compound, symmetry, case, method, remark, result
ZrC on H-terminated diamond(111), -, -, ML-r2SCAN meta-GGA, -, interface energy 0.77 J/m²
N₁₀H₁₀Br₂O₆, Cc, -, ML-HSE06 hybrid DFT, -, predicted band gap 3.43 eV
FeAs₂ (101) on top of ZnGa₂Te₄ (100), -, -, ML-r2SCAN+rVV10 with HSE06 band edges, -, valence offset (film less substrate) 0.05 eV
calcium cadmium tantalum nitride (CaCdTaN₃), Cc, -, ML-HSE06 hybrid DFT, without LO-TO splitting, highest zone-center phonon 902 cm-1
La₃HfAu₂In₃ intermetallic, C2/m, -, ML-r2SCAN meta-GGA, -, shear modulus 30.2 GPa
ordered Si₀.₅Sn₀.₅F₃, R3̄, -, ML-r2SCAN meta-GGA, -, electronic permittivity by r2SCAN 2.49
O-terminated diamond (111)/CuAl₂ interface, -, -, ML-r2SCAN with HSE06 band edges, this method failed a lab check, electron barrier 3.14 eV
ordered Cd₀.₅Zn₀.₅Se, Cm, antisite Se on the Zn sublattice, ML-DD-RSH-CAM, further charges may be stable, transition level above valence band (+1/0) 0.75 eV
NaCa2Ga2N2F, I4/mmm, -, ML-DFT (PBEsol), -, resistivity at 300 K 16.2 μΩ cm
Na₂MgCrF₇ weberite, -, -, ML-r2SCAN meta-GGA, -, shear modulus 39.8 GPa
"non-crystalline Si-H-N (9 at.% H and 7 at.% N, balance Si, 2.346 g/cc)", -, -, ML-r2SCAN meta-GGA, a learned potential made the glass, static dielectric constant 16.2
CsNiSn₁₄BS₂(112̄3) slab, R3m, -, ML-RPBE, -, adsorption energy of H by RPBE -0.27 eV
ordered Hf₂Se₂.₅S₀.₅(010) slab, C2/m, -, ML-r2SCAN meta-GGA, -, work function 4.24 eV
LiGeNbO₅, P2₁/c, -, ML-r2SCAN+rVV10, -, electron effective mass 1.69 m_e
Hf2O(AsO4)2, C2/m, -, ML-r2SCAN meta-GGA, -, static dielectric constant 10.1
cesium cadmium arsenide (Cs₄CdAs₁₄), P2₁/c, "S-for-As substitution, in the growth that favours it most", ML-r2SCAN with HSE06 band edges, further charges may be stable, formation energy with Fermi level in mid gap 1.41 eV